Estimates for ideal, clean interfaces

ML-r2SCAN+rVV10 gives P63/mcm Ta5N6(0001) on Fm-3m PtSn2(111) an ideal work of separation of 2.1 J/m2.
ML-r2SCAN+rVV10 gives an orthorhombic Ru5Si3(110)/tetragonal Zr5Te4(100) stack an ideal work of separation of 2.8 J/m2.